Surrogate-model predictions

## anatase TiO2, Y on Ti moving with a neighbouring V_Ti [-5]
estimated r2SCAN results
migration energy: 2.26 eV

## MgO in Fm-3m, Br(O) diffusing via V(O) with charge -1, rock-salt
ML-HSE06 results
migration barrier: 4.98 eV

## CaF2 in Fm-3m, Sb migration by the interstitial mechanism, fluorite-type, charge -1
ML-estimated r2SCAN results
activation energy for migration: 0.79 eV

## HfO2 in P21/c, migration of interstitial N, monoclinic, charge +3
ML-HSE06 results
migration barrier: 1.97 eV

## ZrSiO4, 0 state of the S_O-V_O pair, zircon-type
estimated HSE06 results
hopping barrier for long-range diffusion: 4.18 eV

## BeO in P63mc, selenium hopping via vacancies, wurtzite, on O's site, paired with a vacancy of O, charge 0
estimated r2SCAN results
migration enthalpy: 4.91 eV

## WS2, Be_int with charge 0, bulk 2H
ML-estimated HSE06 results
migration barrier: 0.9 eV

## LaAlO3 in R-3c, +2 state of the interstitial Sn atom, rhombohedral
ML-predicted r2SCAN results
migration barrier: 1.57 eV

## La2O3 in P-3m1, Zr_i^+2, hexagonal
estimated r2SCAN results
migration enthalpy: 1.58 eV

## ZrO2, +2 state of mobile interstitial Co, monoclinic
surrogate r2SCAN results
hopping barrier for long-range diffusion: 3.14 eV

## WSe2 in P63/mmc, B migration by the interstitial mechanism, bulk 2H, charge +1
ML-predicted r2SCAN results
rate-limiting migration barrier: 1.11 eV

## CoSi2, vacancy-assisted Au on Si sites (with V_Si), fluorite-type
ML-predicted r2SCAN results
migration barrier: 1.8 eV

## GeO2 in P42/mnm, Mn migration by the interstitial mechanism, rutile, charge +2
ML-predicted HSE06 results
kinetic barrier to long-range diffusion: 0.77 eV

## In2O3, +2 state of Ti interstitial, bixbyite
ML-predicted HSE06 results
migration energy: 1.59 eV

## YOF, Hf_int carrying total charge 0, rhombohedral
estimated HSE06 results
rate-limiting migration barrier: 1.81 eV

## Cu2O in Pn-3m, interstitial Re diffusion, cuprite, charge +2
ML-predicted HSE06 results
migration barrier: 1.08 eV